Machine-learning estimates, not calculations

Within estimated r2SCAN+rVV10, WN(0001) [P-6m2] with a SmRh(111) [Pm-3m] overlayer is found to have a work of separation of 4.66 J/m².
Cmcm NiB(110) on Fd-3m Ti2C(111) was studied in estimated r2SCAN+rVV10, where its work of separation equals 5.08 J/m².
Within estimated r2SCAN+rVV10, Ti8C5(0001) [R-3m] with a Nb2AlC(0001) [P6_3/mmc] overlayer is found to have a work of separation of 5.98 J/m².
Within estimated r2SCAN+rVV10, the Ti(0001)/BeAl2O4(101) interface (remark: this method failed a lab check: a work of adhesion's change between two substrates) is found to have a work of separation of 2.62 J/m².
AlAs(111)B [F-43m] with a TaB2(0001) [P6/mmm] overlayer was studied in estimated r2SCAN+rVV10 (remark: this method failed a lab check: work of separation), where its work of separation equals 3.38 J/m².
Within estimated r2SCAN+rVV10, P63/mmc V2AlC(0001) on Pnma Ir2Si(010) is found to have a work of separation of 5.79 J/m².
Fe3C(010) [Pnma] with a ThIr5(10-10) [P6/mmm] overlayer was studied in estimated r2SCAN+rVV10, where its work of separation equals 5.4 J/m².
Within estimated r2SCAN+rVV10, SrHBr(001) [P4/nmm] with a Ni3Ge(111) [Pm-3m] overlayer (remark: this method failed a lab check: work of separation) is found to have a work of separation of 0.45 J/m².
Within estimated r2SCAN+rVV10, the Tl(0001)/Nb2O5(100) interface (remark: this method failed a lab check: a work of adhesion's change between two substrates) is found to have a work of separation of 0.55 J/m².
Within estimated r2SCAN+rVV10, C2/m Gd3BiO3(100) on P21/c TaON(111) is found to have a work of separation of 1.57 J/m².
ZrS2(0001) [P-3m1] with a Pd3S(111) [Cmcm] overlayer was studied in estimated r2SCAN+rVV10 (remark: this method failed a lab check: work of separation), where its work of separation equals 1.21 J/m².
Within estimated r2SCAN+rVV10, Fm-3m Pb(100) on Pm-3m VTc(111) is found to have a work of separation of 2.68 J/m².
Within estimated r2SCAN+rVV10, BaNiF6(11-20) [R-3m] with a Pt2Si(101) [I4/mmm] overlayer (remark: this method failed a lab check: work of separation) is found to have a work of separation of 1 J/m².
Within estimated r2SCAN+rVV10, B13C2(01-12) [R-3m] with an Ir(100) [Fm-3m] overlayer is found to have a work of separation of 5.96 J/m².
Within estimated r2SCAN+rVV10, ZnS(0001)A [P6_3mc] [4H polytype] with a Cu2SnTe3(101) [Imm2] overlayer (remark: this method failed a lab check: work of separation) is found to have a work of separation of 0.75 J/m².
Within estimated r2SCAN+rVV10, Pm-3m Ni3Si(110) on Fddd TiGe2(010) is found to have a work of separation of 3.74 J/m².